Approximate values from a learned model for possibly hypothetical materials (not simulated directly)

[ML-r2SCAN meta-GGA] ordered Mg0.4Zn0.6Se0.2S0.8 (space group Cmc21, orthorhombic): hole eff. mass = 1.27 m0
[ML-HSE06 with spin-orbit coupling where it matters, averaged at 300 K, over all directions] SnCdAg2Te4 (space group P-1, triclinic), carriers: holes: HSE06 mean hole effective mass mh* = 0.43 m0
[ML-r2SCAN meta-GGA] AlGa2Fe (space group Cmmm, orthorhombic): hole eff. mass = 0.76 m0
[ML-r2SCAN+rVV10] Ti2NaN3 (space group P-3m1, trigonal): hole eff. mass = 0.55 m0
[ML-r2SCAN meta-GGA] AuRb2PO4 (space group Cc, monoclinic): hole eff. mass = 2.62 m0
[ML-r2SCAN+rVV10] Si18H16N14O2Zn (space group P-1): hole eff. mass = 3.8 m0
[ML-r2SCAN meta-GGA] SrAgAs (space group P21/m): hole eff. mass = 0.207 m0
[ML-r2SCAN+U] BaSrCrSnO6 (space group F-43m): hole eff. mass = 3.4 m0
[ML-r2SCAN+rVV10] Be3Sb18H20S2N6 (space group I41/a): hole eff. mass = 0.92 m0
[ML-r2SCAN+rVV10] Hg2SiTe4 (space group I-4, tetragonal): hole eff. mass = 0.47 m0
[ML-r2SCAN, without spin-orbit coupling, averaged at 300 K, over all directions] HfGe2N4 (space group R-3m, rhombohedral): average effective mass of holes = 1.35 m0
[ML-r2SCAN+rVV10] C12H17PO3Ta (space group P-1, triclinic): hole eff. mass = 11.9 m0
[ML-r2SCAN meta-GGA] GaPdAg2F6 (space group P-1, triclinic): hole eff. mass = 7.6 m0
[ML-r2SCAN meta-GGA] Ti2ZnY2O8 (space group P-4m2, tetragonal): hole eff. mass = 3.03 m0
[ML-r2SCAN+U+rVV10] Co3Zn4Na2Cl16 (space group Ibca, orthorhombic): hole eff. mass = 8.7 m0
[ML-r2SCAN meta-GGA] Dy4Tl5Si4O16F (space group I-4, tetragonal): hole eff. mass = 2.41 m0